{"formula": "SrSe(100)/CuBS2(110) stack", "xc": "ML-r2SCAN+rVV10 with HSE06 band edges", "valence band offset of SrSe with respect to CuBS2 [eV]": 0.62}
{"formula": "(103) ScGaV2O8 surface", "sg": "I-4m2", "case": "from the bulk band edges", "xc": "ML-HSE06 hybrid DFT", "E_vac − E_VBM [eV]": 9.05}
{"formula": "BaSr3P2O", "sg": "I4/mmm", "case": "(110) surface", "xc": "ML-r2SCAN+rVV10", "E_surf [J m-2]": 0.73}
{"formula": "Ag–Ge–Te glass (22 at.% Ag, 24 at.% Ge and 54 at.% Te)", "xc": "ML-r2SCAN meta-GGA", "remark": "a learned potential made the glass", "dielectric constant κ (static)": 28.8}
{"formula": "P6/mmm TaB2(10-12) on Pm-3m BaSnO3(100), fit 2", "xc": "ML-r2SCAN+rVV10 with HSE06 band edges", "remark": "this method failed a lab check", "electron injection barrier [eV]": -0.54}
{"formula": "TiAlAc2O5N", "sg": "I4mm", "case": "antimony in an interstitial position", "xc": "an ML model of the study of a defect (r2SCAN, against HSE06's band edges)", "remark": "further charges may be stable", "defect formation energy E_f (EF at midgap, most favorable chemical potentials) [eV]": 7.80}
{"formula": "amorphous Al0.8Zr0.2O1.6 on Si", "xc": "ML-r2SCAN with hybrid band edges", "remark": "a learned potential made the glass; this method failed a lab check", "conduction band offset (CBO, Al0.8Zr0.2O1.6 relative to Si) [eV]": 1.60}
{"formula": "ZrHf4Te3O", "sg": "P3m1", "xc": "ML-r2SCAN+rVV10", "shear modulus [GPa]": 57}
{"formula": "amorphous Sb30Ge8As62", "xc": "ML-r2SCAN+rVV10", "remark": "a learned potential made the glass", "Young's modulus (Y) [GPa]": 33.2}
{"formula": "Sr2Al8V4IrRh", "sg": "P4/mmm", "xc": "ML-r2SCAN meta-GGA", "electron-phonon resistivity at 300 K [micro-ohm cm]": 55}
{"formula": "InAu2PdBa8", "sg": "P2/m", "case": "Ba–Au exchange defect, charge: 0", "xc": "ML-r2SCAN meta-GGA", "formation energy of a close antisite pair [eV]": 1.76}
{"formula": "amorphous Ga0.6Hf0.4O1.7/Si interface", "xc": "ML-r2SCAN with hybrid band edges", "remark": "a learned potential made the glass; this method failed a lab check", "conduction band offset (CBO, Ga0.6Hf0.4O1.7 relative to Si) [eV]": 0.40}